Machine-learning estimates for real and hypothetical materials (not first-principles results).

When TaCuRb2Te2S2 (#35) is calculated with ML-DFT-HSE06, the high-frequency dielectric constant is 4.43.
We ran ML-r2SCAN+U and HSE06 on low-temperature 2H-MnBaO3 and found that its high-frequency dielectric constant is 4.52.